Estimates for ideal, clean interfaces

## SbI3 (01-12) covered by Ta (110)
estimated r2SCAN+rVV10 results
remark: this method failed a lab check: work of separation
W_sep: 2.4 J/m²